Neither calculated nor measured, every value below is a machine-learned model's estimate of what the named method would find. Some random noise has been added.

Surrogate HSE06 predicts the pairing energy (positive if bound) for neutral pair from neutral constituents for C on S's site next to interstitial F in 2H-WS2 (P63/mmc) to be about 3.07 eV.
Note on diamond-cubic Ge (Fd-3m) containing silver at an interstitial site attached to the dopant-decorated vacancy MgV: trapping energy (energy released when the neutral cluster binds one more neutral interstitial) with surrogate HSE06 is 2.6 eV.
Question: For the nitrogen-on-Si substitution where amorphous Sc₀.₈Y₀.₂O₁.₅ meets Si (001) (remark: an idealized interface; a learned potential made the glass), what is the dopant segregation energy in surrogate r2SCAN? Answer: -1.7 eV.
The table lists the surrogate HSE06 attachment energy (one extra neutral interstitial joining a neutral cluster, positive if bound) for the defect in diamond-cubic germanium (Fd-3m, no. 227) made by adding an interstitial gold atom to a vacant site bordered by two Sb in substitutional positions as 3.7 eV.
With exchange and correlation described by surrogate r2SCAN, the best-site segregation energy for an interface between Ag and Ge (001) containing the tin-on-Ge substitution (remark: an idealized interface) is -0.41 eV.
With exchange and correlation described by surrogate HSE06, the binding energy for neutral pair from neutral constituents (energy released on pairing) for O-site Bi paired with Hf-site In (Bi(O)–In(Hf)) in m-hafnium dioxide is 2.2 eV.
If surrogate HSE06 is used for the Co–C complex (Co_{Zn}–Cᵢ) in zincblende zinc sulphide, the resulting E_bind (neutral defects, positive means attraction) is about 3.85 eV.
Turning to an interface holding 7.8 atoms of carbon per square nanometre between Pb (111) and Si-terminated RuSi (111) (caesium chloride type) (remark: not checked against measurements), the surrogate r2SCAN relaxed work of separation (cost per unit area of detaching the film, with the impurity on the more favourable face) amounts to about 0.8 J/m².
For Zn on Ge's site next to interstitial Li in diamond-cubic Ge (Fd-3m), surrogate HSE06 gives the complex binding energy (positive = bound) for neutral defects as 1.44 eV.
Method: surrogate r2SCAN; property: segregation energy (dopant energy at the best interface site minus that inside the semiconductor); structure: substitutional germanium on the Si site at the interface of Ni (fcc) on Si (001) (remark: an idealized interface); value: 0.0 eV.
Within the surrogate HSE06 approximation, the pairing energy (neutral pair from neutral constituents, energy cost of separating the pair) for a copper interstitial adjacent to a sulfur interstitial in zinc-blende SiGe (ordered mixed crystal) takes the value 1.0 eV.
Going by surrogate r2SCAN, the segregation energy (dopant energy at the best interface site minus that inside the semiconductor) for germanium substituting for Si at the Si (001) face beneath a layer of amorphous Y₀.₆B₀.₄O₁.₅ (remark: an idealized interface; a learned potential made the glass) should be 0.09 eV.
